formula, space group, system, functional, remark, result
Er2Li2B2TeO10, "F-43m, cubic", -, ML-DFT-HSE06, -, electronic permittivity 3.2
InSe (indium(II) selenide), "R3m, rhombohedral", "substitutional S impurity at the Se site, in the growth environment that most promotes this defect", ML-r2SCAN+rVV10 with HSE06 band edges, further charges may be stable, formation energy with Fermi level in mid gap 0.1 eV
Pd2SmAs2, "I4/mmm, tetragonal", -, ML-DFT-r2SCAN, -, shear modulus 38 GPa
Cr5InSe8, "R32, rhombohedral", -, ML-DFT-HSE06, -, estimated band gap 0.5 eV
ZnCa2Te3, "Imm2, orthorhombic", temperature: 300, ML-r2SCAN+rVV10, -, mean lattice thermal conductivity with one isotope of each element at 300 K by the Boltzmann equation in r2SCAN 1.6 W/(m K)
Cu2CdZnO4, "P-43m, cubic", -, ML-DFT-HSE06, -, electronic permittivity 4.9
Ga2SiTe, I-42d, "C on Si's site, in the growth that favours it most", ML-r2SCAN with HSE06 band edges, further charges may be stable, formation energy with Fermi level in mid gap 1.9 eV
Eu(OH)Br, C2/m, -, ML-DFT-r2SCAN, -, static dielectric constant 9
RbLiNaBr3, "P21/m, monoclinic", -, ML-r2SCAN+rVV10, -, electron effective mass 0.4 electron masses
Ag2V6Ti, "C2/m, monoclinic", -, ML-DFT-r2SCAN, -, bulk modulus 124 GPa
ScSb3S6 (301), "P21/m, monoclinic", from the bulk band edges, ML-DFT-HSE06, -, ionization energy 5.6 eV
KH2IrCl4F4, "P21, monoclinic", -, ML-r2SCAN+rVV10, without LO-TO splitting, highest zone-center phonon 3009 cm⁻¹